the (010) Tb₃InO₆ surface (space group Pnnm, #58) (from the bulk band edges) was studied in ML-r2SCAN (remark: 4f levels left out), where its ionization energy equals 6.30 eV.